At the ML-r²SCAN level, the titanium nitride Ti3N5 [No. 87] shows a DOS at E_F of 0.285 per eV per atom.

According to ML-r²SCAN, Mg3Cu3Ga2 intermetallic [No. 12] has a DOS at E_F of 0.265 per eV per atom.